Properties predicted by machine learning for materials that may not exist (not simulated directly).

formula & method & remark & W_sep [J/m2] \\
\hline
F-43m ZnTe(100) on Pnma LaGaO3(100) & ML-r²SCAN+rVV10 & this method failed a lab check & 0.78 \\
film of rhombohedral CuInO2(11-20) on InSe(0001) [P63/mmc] & ML-r²SCAN+rVV10 & this method failed a lab check & 0.47 \\